None of the values below was calculated or measured; each is a machine-learned estimate of what the named method would yield. Some random noise has been added.

Estimated interfacial segregation energy for In occupying one Si site at the junction of lanthanum and silicon(111) (remark: an idealized interface) (ML-predicted r²SCAN): -0.8 eV.
The ML-predicted HSE number for the pair binding energy (neutral defects, positive means attraction) of the Mn–Ni complex (MnMo–NiMo) in 2H-molybdenum disulfide (P6₃/mmc) is 0.96 eV.
[ML-predicted r²SCAN] The interfacial work of separation for the tantalum(110)/dinickel silicide (100) junction incorporating 10.3 atoms/nm² of Cl (remark: not checked against measurements) is 0.27 J m⁻².
This section concerns the (H(O) + Mg(Ge)) complex in quartz-type germanium dioxide, whose association energy (neutral pair from neutral constituents, positive = bound) in ML-predicted HSE is 3.0 eV.
For a system consisting of rhenium diboride (10-10) covered first with B at 0.57 monolayer coverage and then with iridium(111) (remark: this method has passed no lab check, and failed one on pairs that react), the ML-predicted r²SCAN+rVV10 relaxed work of separation (cost per unit area of detaching the film, with the impurity on the more favourable face) is about 4.7 J m⁻².
With ML-predicted r²SCAN+rVV10, the work of separation (relaxed, with the impurity staying on whichever surface gives the lower energy) for an interface holding 5.6e14 atoms/cm² of Si between strontium(001) and Ti-terminated pentatitanium trisilicide (0001) (remark: this method has passed no lab check, and failed one on pairs that react) is about 1.9 J m⁻².
For the Eb (neutral defects, positive means attraction) for sodium at an interstitial site complexed with zinc-site copper in cubic ZnSe, the ML-predicted HSE value is about 2.8 eV.
Property: association energy (energy released on pairing, with all species neutral); system: a defect pair in molybdenum diselenide monolayer with a single Na atom replacing Mo next to the Fe-on-Mo substitution; ML-predicted HSE value: 0.9 eV.
Within ML-predicted HSE, the pairing energy (neutral pair from neutral constituents, energy released on pairing) for the Sb_Ga–Ti_i pair in alpha-GaN comes to 0.46 eV.
With ML-predicted r²SCAN, the work of separation after relaxation for ruthenium(0001) on rutile-structured titanium dioxide (110) with a sheet density of 2.6e14 S atoms per cm² where the two meet (remark: not checked against measurements) is 0.14 J m⁻².
Estimated interfacial segregation energy for an interstitial N atom at the interface that silicon(111) forms with osmium (remark: an idealized interface) (ML-predicted r²SCAN): about -2.54 eV.
Based on ML-predicted HSE, the pair binding energy for neutral pair from neutral constituents (positive means attraction) for palladium replacing germanium adjacent to a hafnium interstitial defect (Pd_Ge–Hf_i) in zinc blende SiGe (#216, an ordered alloy) is estimated at about 2.0 eV.
The relaxed work of separation obtained with ML-predicted r²SCAN for CuZn(110) deposited over 4.4e14 atoms/cm² of H on strontium orthotitanate (001) (remark: not checked against measurements) is about 0.6 J m⁻².
For a pair made of hydrogen on the oxygen site and barium on the tin site (H_O–Ba_Sn) in rutile tin dioxide, we find the ML-predicted HSE binding energy E_b (positive means attraction) for neutral pair from neutral constituents to be 1.83 eV.
In the ML-predicted HSE description of Cr on Si's site next to interstitial Na in diamond cubic Si (Fd-3m), the binding energy (positive if they attract) (between neutral defects) is about 1.6 eV.
Result for the cadmium(0001)/B-terminated zirconium diboride (0001) junction incorporating 13.5 atoms of Cr per square nanometre (remark: this method has passed no lab check, and failed one on pairs that react), ML-predicted r²SCAN+rVV10 level, relaxed adhesion energy (work per area to split the interface, minimized over which surface keeps the impurity): 3.4 J m⁻².
